Machine-learning estimates, not calculations

Within estimated HSE06, substitutional P on the O site adjacent to substitutional In on the Be site in wurtzite BeO is found to have a binding energy (Fermi level at the conduction band's bottom) of 0.26 eV.
A complex of the Y-on-Al substitution and K at an interstitial site at nearest-neighbour separation in sapphire (Al2O3) was studied in ML-estimated HSE06, where its binding energy at E_F = mid-gap equals 0.17 eV.
Indium at a boron site next to substitutional niobium on the boron sublattice in bulk hexagonal BN was studied in ML-HSE06, where its binding energy (positive if they attract) (Fermi level at the valence band's top) equals 0.3 eV.
The C_Si substitutional defect next to In on the Si sublattice in 4H-SiC (P63mc) was studied in ML-predicted HSE06, where its equilibrium binding energy at the conduction band's bottom equals 0.2 eV.
Interstitial Li directly beside Ga on the Ge sublattice in SiGe, ordered as zinc blende (the real alloy is random) was studied in surrogate HSE06, where its charge-conserving binding energy for Ga_Ge(-1) + Li_i(+1) → Ga_Ge–Li_i(0) equals 0.47 eV.
Within ML-predicted HSE06, the first-neighbour pair formed by Sn on the Ga sublattice and a single N interstitial in zinc-blende GaAs (F-43m) is found to have a binding energy (positive if they attract) (Sn_Ga(+1) + N_i(0) → Sn_Ga–N_i(+1)) of 0.1 eV.
The Mg_Sn-Sc_Sn pair in litharge-type SnO was studied in ML-HSE06, where its binding energy (positive if they attract) (Mg_Sn(0) + Sc_Sn(+1) → Mg_Sn–Sc_Sn(+1)) equals 0.12 eV.
Within surrogate HSE06, N on S's site next to Zr on W's site in 2H-WS2 (P63/mmc) is found to have a neutral complex dissociation energy of 0.43 eV.
A nearest-neighbor pair of S on the O site and a F atom occupying an O site in alpha-quartz SiO2 (P3221) was studied in ML-estimated HSE06, where its binding energy of the neutral pair equals 0.53 eV.
An interstitial Na atom and W on the Ge sublattice on neighbouring sites in alpha-quartz GeO2 (P3121) was studied in ML-estimated HSE06, where its binding energy of the pair in charge state +2 equals -0.48 eV.
Within surrogate HSE06, an extra, interstitial N atom paired with an extra, interstitial N atom in monoclinic HfO2 (P21/c) is found to have a binding energy of the +4 complex of -0.1 eV.
A vacant N site paired with the V_Si defect at nearest-neighbour distance in β-Si3N4 was studied in ML-predicted HSE06, where its stabilization energy of the pair in v_N(+1) + v_Si(-2) → v_N–v_Si(-1) equals 4.06 eV.
An extra Na atom between lattice sites immediately neighbouring the Ti_Cd substitutional defect in zinc-blende CdTe was studied in estimated HSE06, where its binding energy (positive if they attract) (Ti_Cd(0) + Na_i(+1) → Ti_Cd–Na_i(+1)) equals 0.16 eV.
Within ML-predicted HSE06, the Cl interstitial as a nearest neighbour of the Li-on-Mg substitution in rock-salt MgO is found to have a binding energy for Li_Mg(-1) + Cl_i(+1) → Li_Mg–Cl_i(0) of 1.18 eV.
The Co_i defect with F at an interstitial site as its nearest neighbour in wurtzite GaN (P63mc) was studied in surrogate HSE06, where its energy gain upon Co_i(+2) + F_i(0) → Co_i–F_i(+2) equals 1.36 eV.
C replacing an O atom paired with substitutional C on the Ti sublattice in tetragonal SrTiO3 was studied in estimated HSE06, where its binding energy with the Fermi level at the host's own trapped hole's level equals 2.07 eV.
Within ML-estimated HSE06, chlorine on the oxygen site next to indium substituting for zinc in wurtzite ZnO is found to have an equilibrium binding energy at mid-gap of -0.79 eV.
I at a site normally held by P adjacent to one Cd atom in place of a host Ga atom in zinc-blende GaP was studied in ML-estimated HSE06, where its binding energy in the neutral charge state equals 2.55 eV.
A complex of Li substituting for C and a Cl interstitial in C (Fd-3m) was studied in estimated HSE06, where its binding energy (positive if they attract) (Li_C(-2) + Cl_i(+1) → Li_C–Cl_i(-1)) equals 5.63 eV.
Mg substituting for In directly beside one Ag atom in place of a host In atom in bixbyite In2O3 (Ia-3) was studied in ML-predicted HSE06, where its energy gain upon Ag_In(-1) + Mg_In(-1) → Ag_In–Mg_In(-2) equals -0.08 eV.
Sr on Zr's site next to interstitial vanadium (V, which isn't a vacancy) in monoclinic ZrO2 (P21/c) was studied in surrogate HSE06, where its pair binding energy for Fermi energy at mid-gap (positive means attraction) equals 1.33 eV.
Within surrogate HSE06, a complex of substitutional carbon on the oxygen sublattice and niobium substituting for titanium in anatase TiO2 is found to have a charge-conserving binding energy for C_O(-2) + Nb_Ti(+1) → C_O–Nb_Ti(-1) of 0.37 eV.
Within estimated HSE06, Y at a site normally held by Zn paired with Y at a site normally held by In at nearest-neighbour distance in InGaZnO4 (P2/m) (an ordered alloy) is found to have a binding energy (positive if they attract) (Y_In(0) + Y_Zn(+1) → Y_In–Y_Zn(+1)) of 0.08 eV.
Within ML-HSE06, W on Mo's site next to W on Mo's site in 2H-MoS2 (P63/mmc) is found to have a binding energy (positive if they attract) (between neutral defects) of -0.17 eV.
Selenium at an oxygen site paired with selenium on the oxygen site in A-La2O3 was studied in ML-estimated HSE06, where its defect-pair binding energy for Se_O(+2) + Se_O(+4) → Se_O–Se_O(+6) equals 0.3 eV.
Within surrogate HSE06, the N_Ge-Li_i complex in Ge-I is found to have a binding energy (positive if they attract) (N_Ge(-1) + Li_i(+1) → N_Ge–Li_i(0)) of 0.98 eV.
Within ML-predicted HSE06, a nearest-neighbor pair of a K interstitial and Se substituting for Si in diamond cubic Si (Fd-3m) is found to have a binding energy associated with Se_Si(+2) + K_i(+1) → Se_Si–K_i(+3) of -0.67 eV.
Within surrogate HSE06, a single H interstitial paired with a single Ni interstitial at nearest-neighbour distance in ZrSiO4 (I41/amd) is found to have a pair binding energy (H_i(+1) + Ni_i(+2) → H_i–Ni_i(+3)) of -0.57 eV.
The C_N-Ni_i pair in orthorhombic Si2N2O was studied in estimated HSE06, where its complex binding energy for total charge 0 equals 1.4 eV.
Within ML-estimated HSE06, the Ge_Zn-Sn_Zn complex in zinc-blende ZnSe (F-43m) is found to have an energy gain upon Ge_Zn(0) + Sn_Zn(+2) → Ge_Zn–Sn_Zn(+2) of 0.29 eV.
Li on Hf's site next to Mg on Zr's site in Hf0.5Zr0.5O2 in hafnia's polar orthorhombic form, with Hf and Zr in alternate (001) planes was studied in ML-estimated HSE06, where its binding energy (positive if they attract) (Li_Hf(-3) + Mg_Zr(-2) → Li_Hf–Mg_Zr(-5)) equals -0.76 eV.
Within estimated HSE06, a Ga atom occupying an Y site next to Ge replacing an Y atom in cubic Y2O3 is found to have an energy lowering upon pairing, Ga_Y(0) + Ge_Y(-1) → Ga_Y–Ge_Y(-1) of 0.41 eV.